Estimated by a model fitted to DFT

According to ML-predicted r²SCAN+rVV10, P6/mmm NbB2(0001) on R3m NiS(11-20) has an ideal work of separation of 3.8 J m⁻².
At the ML-predicted r²SCAN+rVV10 level, HfW2(110) deposited on Co2MnSi(110) shows an ideal work of separation of 4.5 J m⁻².
At the ML-predicted r²SCAN+rVV10 level, ThSe(100) deposited on TaC(100) shows an ideal work of separation of 1.4 J m⁻².
According to ML-predicted r²SCAN+rVV10, ZrN(100) deposited on BaTiF6(11-20) (remark: this method failed a lab check: work of separation) has an ideal work of separation of 1.3 J m⁻².
According to ML-predicted r²SCAN+rVV10, Pt5Se4(001) deposited on BaNbO3(110) has an ideal work of separation of 1 J m⁻².
According to ML-predicted r²SCAN+rVV10, Nb5N6(0001) deposited on HfTe2(0001) has an ideal work of separation of 1.5 J m⁻².
According to ML-predicted r²SCAN+rVV10, CsGeI3(11-20) deposited on TiPtSn(110) has an ideal work of separation of 1.2 J m⁻².
At the ML-predicted r²SCAN+rVV10 level, the ruthenium diboride-type OsB2(110)–Ca(001) interface (remark: this method has passed no lab check, and failed one on pairs that react) shows an ideal work of separation of 2.5 J m⁻².
According to ML-predicted r²SCAN+rVV10, Ti(10-11) deposited on TiO(20-1) has an ideal work of separation of 3.4 J m⁻².
At the ML-predicted r²SCAN+rVV10 level, Ta3B2(111) deposited on Nb2B3(010) shows an ideal work of separation of 4.7 J m⁻².
According to ML-predicted r²SCAN+rVV10, FeNi(001) deposited on PtTe(0001) has an ideal work of separation of 1.7 J m⁻².
At the ML-predicted r²SCAN+rVV10 level, TmAu(111) deposited on YZn(110) shows an ideal work of separation of 2.2 J m⁻².
According to ML-predicted r²SCAN+rVV10, P63/mmc C(0001) on Fd-3m LuRh2(100) has an ideal work of separation of 1 J m⁻².
According to ML-predicted r²SCAN+rVV10, P4/nmm BiOI(001) on Cmcm Sr3Sn2O7(100) has an ideal work of separation of 0.3 J m⁻².
According to ML-predicted r²SCAN+rVV10, I4/mcm Ir3Si(101) on Pm-3m PrHg(100) has an ideal work of separation of 4.1 J m⁻².
According to ML-predicted r²SCAN+rVV10, Fm-3m ZrB12(110) on Pm-3n Nb3Ge(100) has an ideal work of separation of 4.5 J m⁻².
At the ML-predicted r²SCAN+rVV10 level, NbTe4(100) deposited on ZrTe(11-20) shows an ideal work of separation of 1.1 J m⁻².
According to ML-predicted r²SCAN+rVV10, ZrTe2(0001) deposited on Ti5Si4(100) has an ideal work of separation of 1.5 J m⁻².
At the ML-predicted r²SCAN+rVV10 level, Pm-3m SrZrO3(110) on R-3m RbSmS2(10-14) shows an ideal work of separation of 0.9 J m⁻².
According to ML-predicted r²SCAN+rVV10, Pm-3m Cu3Au(100) on Fm-3m Pt(100) has an ideal work of separation of 4.3 J m⁻².
According to ML-predicted r²SCAN+rVV10, SrSn(010) deposited on Rh2P(111) has an ideal work of separation of 1.6 J m⁻².
At the ML-predicted r²SCAN+rVV10 level, Ni3N(10-11) deposited on ScAlCO(10-11) (remark: this method failed a lab check: work of separation) shows an ideal work of separation of 2.9 J m⁻².
At the ML-predicted r²SCAN+rVV10 level, FePd(001) deposited on LiF(100) (remark: this method failed a lab check: work of separation) shows an ideal work of separation of 1.3 J m⁻².
According to ML-predicted r²SCAN+rVV10, Nb2GaC(0001) deposited on LaNi2(100) has an ideal work of separation of 4 J m⁻².
According to ML-predicted r²SCAN+rVV10, TaGe2(10-11) deposited on MgCN2(01-12) (remark: this method failed a lab check: work of separation) has an ideal work of separation of 0.6 J m⁻².
At the ML-predicted r²SCAN+rVV10 level, InGaO3(0001) deposited on SrGd2O4(100) shows an ideal work of separation of 2.1 J m⁻².
According to ML-predicted r²SCAN+rVV10, CaMgC2O6(21-34) deposited on Sn2S3(001) has an ideal work of separation of 0.3 J m⁻².
At the ML-predicted r²SCAN+rVV10 level, Ta2Ni(110) deposited on BaZrO3(100) (remark: this method failed a lab check: work of separation) shows an ideal work of separation of 2.8 J m⁻².
According to ML-predicted r²SCAN+rVV10, P63/m Nb3Se4(10-10) on P4/mmm CuAu(110) has an ideal work of separation of 1.5 J m⁻².
According to ML-predicted r²SCAN+rVV10, P63/mmc K3P(10-10) on Fd-3m Mg2GeO4(111) has an ideal work of separation of 1.6 J m⁻².
At the ML-predicted r²SCAN+rVV10 level, BaMoO3(100) deposited on ZrTe(11-20) shows an ideal work of separation of 1.7 J m⁻².
According to ML-predicted r²SCAN+rVV10, I41/amd HfSiO4(101) on R-3m CuRhO2(10-14) has an ideal work of separation of 0.9 J m⁻².